At the ML-r2SCAN level, a neutral tellurium monovacancy in TlDyTe2 [R-3m] (tellurium chemical potential at its upper limit) shows a defect formation energy of 3.81 eV.
According to ML-r2SCAN+rVV10, a neutral tellurium monovacancy in Sr4NdBiTe4 [I4/m] (tellurium chemical potential at its upper limit) has a defect formation energy of 4.55 eV.
According to ML-r2SCAN, a neutral carbon monovacancy in Y2IrCuC [P4/mmm] (carbon chemical potential at its upper limit) has a defect formation energy of 1.29 eV.
At the ML-r2SCAN level, a neutral O vacancy in TlCo2PtO6 [Cmcm] (O-rich) shows a defect formation energy of 1.99 eV.
At the ML-r2SCAN level, a neutral B vacancy in BaB6 [Pm-3m] (B-rich) shows a defect formation energy of 4.94 eV.
At the ML-r2SCAN+rVV10 level, a neutral selenium monovacancy in Tl2CoHg2Se6 [P4/mmm] (selenium chemical potential at its upper limit) shows a defect formation energy of 0.75 eV.
According to ML-r2SCAN, a neutral vanadium monovacancy in V3Be4 [Immm] (vanadium chemical potential at its upper limit) has a defect formation energy of 3.04 eV.
At the ML-r2SCAN level, a neutral aluminum monovacancy in Al7Zn14Cu2Pd [P-3] (aluminum chemical potential at its upper limit) shows a defect formation energy of 0.44 eV.
At the ML-r2SCAN+rVV10 level, a neutral arsenic monovacancy in HoAsSe3 [P2/m] (arsenic chemical potential at its upper limit) shows a defect formation energy of 1.87 eV.
At the ML-r2SCANh level, a neutral oxygen monovacancy in Sr20ZnCo3O24 [I4cm] (oxygen chemical potential at its upper limit) shows a defect formation energy of 5.22 eV.
At the ML-r2SCAN level, a neutral W vacancy in CaAg2WS4 [Imm2] (W-rich) shows a defect formation energy of 2.54 eV.
According to ML-r2SCAN+U, a neutral O vacancy in Cu2MgGeO5 [C2/m] (O-rich) has a defect formation energy of 3.17 eV.
According to ML-r2SCAN+rVV10, a neutral tellurium monovacancy in Na4Er3BiTe8 [R-3m] (tellurium chemical potential at its upper limit) has a defect formation energy of 3.10 eV.
At the ML-r2SCAN level, a neutral gold monovacancy in Au3Sn2Sb [C2/c] (gold chemical potential at its upper limit) shows a defect formation energy of 0.58 eV.
At the ML-r2SCAN level, a neutral germanium monovacancy in GeCoP [Pnma] (germanium chemical potential at its upper limit) shows a defect formation energy of 1.61 eV.
At the ML-r2SCAN level, a neutral molybdenum monovacancy in GaMo4Te4Se4 [F-43m] (molybdenum chemical potential at its upper limit) shows a defect formation energy of 2.16 eV.